Machine-learning estimates for possibly hypothetical materials (not first-principles results)

According to ML-r2SCAN with HSE06 band edges, Ni2Ge on AlN(000-1) (remark: this method failed a lab check) has a barrier height Φ_Bn of 3.17 eV. According to ML-r2SCAN with HSE06 band edges, PtPb4 in contact with Si(111), with interfacial Sb (remark: this method failed a lab check) has a barrier height Φ_Bn of 0.53 eV. At the ML-r2SCAN with HSE06 band edges level, TiCu2Al on 3C-SiC(110) (remark: this method failed a lab check) shows a barrier height Φ_Bn of 0.50 eV. According to ML-r2SCAN with HSE06 band edges, RhGe in contact with AlGaN2(10-10) (remark: this method failed a lab check) has a barrier height Φ_Bn of 1.95 eV. At the ML-r2SCAN with HSE06 band edges level, Pt2Sn3 in contact with AlGaN2(000-1) (remark: this method failed a lab check) shows a barrier height Φ_Bn of 2.58 eV. According to ML-r2SCAN with HSE06 band edges, Ta2B on AlN(0001) (remark: this method failed a lab check) has a barrier height Φ_Bn of 2.55 eV. At the ML-r2SCAN with HSE06 band edges level, VRh3 on InAlAs2(001) (remark: this method failed a lab check) shows a barrier height Φ_Bn of 0.67 eV. According to ML-r2SCAN with HSE06 band edges, MoB in contact with GaP(100) (remark: this method failed a lab check) has a barrier height Φ_Bn of 1.23 eV. According to ML-r2SCAN with HSE06 band edges, IrSi in contact with 6H-SiC(000-1) (remark: this method failed a lab check) has a barrier height Φ_Bn of 1.35 eV. At the ML-r2SCAN with HSE06 band edges level, VIr3 in contact with CdTe(110) (remark: this method failed a lab check) shows a barrier height Φ_Bn of 0.06 eV. At the ML-r2SCAN with HSE06 band edges level, LaGa2 on BAs(110) (remark: this method failed a lab check) shows a barrier height Φ_Bn of 1.53 eV. According to ML-r2SCAN with HSE06 band edges, EuSi2 in contact with Si(100) (remark: this method failed a lab check) has a barrier height Φ_Bn of 0.51 eV. According to ML-r2SCAN with HSE06 band edges, V in contact with AlGaN2(000-1) (remark: this method failed a lab check) has a barrier height Φ_Bn of 1.44 eV. According to ML-r2SCAN with HSE06 band edges, Ti2Pd3 in contact with 4H-SiC(0001) (remark: this method failed a lab check) has a barrier height Φ_Bn of 1.43 eV. According to ML-r2SCAN with HSE06 band edges, Mg2Cu in contact with 3C-SiC(100) (remark: this method failed a lab check) has a barrier height Φ_Bn of 0.44 eV. At the ML-r2SCAN with HSE06 band edges level, Hf2Cu in contact with CdTe(001) (remark: this method failed a lab check) shows a barrier height Φ_Bn of 0.32 eV.